formula, space group, functional, remark, result
Si₀.₈Al₀.₂O₁.₃₈N₀.₃₅/InP interface, -, ML-r2SCAN with hybrid band edges, a learned potential made the glass; this method failed a lab check, electron tunneling barrier 4.0 eV
Ag₄Ru₂O, "I4̄m2, #119", ML-r2SCAN, -, bulk elastic modulus 145 GPa
Ga₀.₉₃₇₅In₀.₀₆₂₅Sb/Al₀.₈₇₅In₀.₁₂₅Sb interface (substrate: GaSb(110)), -, ML-HSE06 + SOC, this method failed a lab check, CBO (In₀.₁₂₅Al₀.₈₇₅Sb − In₀.₀₆₂₅Ga₀.₉₃₇₅Sb) 0.4 eV
cubic LaRh₂(111)/γ′-Cu₃Al(001) stack, -, ML-r2SCAN+rVV10, this method failed a lab check, work of separation (WoS) 2.8 J m⁻²
Hf3TiSn2Ge6O24, P21/m, ML-r2SCAN, -, hole effective mass 3 m_e
Cs₃Na₃ZnCl₈, "R3̄m, #166", ML-r2SCAN+rVV10, -, CBM effective mass 0.5 m_e
36.1La₂O₃·63.9SiO₂ glass, -, an ML model of a learned potential, -, mass density (ρ) 4.7 g/cm3
Hg₀.₁₈₇₅Cd₀.₁₂₅Mg₀.₆₈₇₅S/Al₀.₇₅In₀.₂₅As interface (substrate: InP(001)), -, ML-HSE06 + SOC, this method failed a lab check, CBO (In₀.₂₅Al₀.₇₅As − Hg₀.₁₈₇₅Cd₀.₁₂₅Mg₀.₆₈₇₅S) 0.5 eV